formula & space group & theory & remark & estimated energy gap [eV] \\
\hline
GaAlCl6 & P-31m, trigonal & ML-HSE06 & - & 4.9 \\
YPSe3 & P21 & ML-HSE06 & - & 1.6 \\
SbOTeSe2 & P4/nmm, tetragonal & ML-HSE06 & - & 0.0 \\
CsBa2LaF8 & I-4m2, tetragonal & ML-HSE06 & - & 8.7 \\
BiIn2AsS6 & C2/m, monoclinic & ML-DD-r2SCANH with spin-orbit coupling & - & 1.5 \\
La6SbAs5 & C2/m, monoclinic & ML-HSE06 & - & 0.0 \\
ZrP5 & P2_1/m, monoclinic & ML-HSE06 & - & 0.0 \\
Li2AcAlS4 & P-4m2 & ML-HSEsol & - & 2.9 \\
Ti2Nb3Co4CuGe5 & I-4m2, tetragonal & ML-GW (G₀W₀@r2SCAN) & - & 0.8 \\
Ag2CdTiS3Se & Cm, monoclinic & ML-QSGW & - & 2.4 \\
BaGa2As & Cm & ML-HSE06 & - & 0.0 \\
LaVO4 & I41/a & ML-GW (G₀W₀@HSE06) & - & 5.7 \\
MgSiF6 & Pn-3 & ML-HSE06 & - & 10.2 \\
Zn2InTaN4 & Pmn21 & ML-HSE06 & - & 3.1 \\
Zn2Si2SbP3 & C2 & ML-G0W0 with spin-orbit coupling & - & 1.6 \\
Ho4OsBr4 & C2/c, monoclinic & ML-DD-r2SCANH & 4f levels left out & 1.4 \\
Ca4ZnO5 & C2/m, monoclinic & ML-DD-RSH-CAM with spin-orbit coupling & - & 6.5 \\
La2HoGa2Tc9C4 & P321 & ML-HSE06 & 4f levels left out & 0.0 \\
C7H16N2O9 & P2_12_12, orthorhombic & ML-HSE06 & - & 6.0 \\
FrLaMnSe3 & P-1, triclinic & ML-DD-RSH-CAM with spin-orbit coupling & - & 3.6 \\
SrY2Br2 & R-3m, rhombohedral & ML-HSE06 & - & 0.0 \\
Mg2GaSi & P21/m & ML-HSE06 & - & 0.0 \\
LiCu6NiGeTe10 & P-42m, tetragonal & ML-HSE06 & - & 0.0 \\
KZn2VTeO8 & P-1, triclinic & ML-HSE06 & - & 4.4 \\
Zn9Cr4Sn9Mo9O40 & P21/c & ML-HSE06 & - & 1.8 \\
CdAl4As4S & P1, triclinic & ML-HSE06 & - & 2.4 \\
AgHgGaS3 & R3 & ML-HSE06 & - & 1.5 \\
Cu3Cr4O12 & Im-3, cubic & ML-HSE06 & - & 0.0 \\
Ba4Se2FBr & P2/m, monoclinic & ML-HSE06 & - & 0.0 \\
BaYBTe4 & Cmmm & ML-HSE06 & - & 0.9 \\
TiAlSe3 & P2_12_12_1, orthorhombic & ML-HSE06 & - & 1.4 \\
In4CSCl8F8 & C2/m, monoclinic & ML-HSE06 & - & 3.2 \\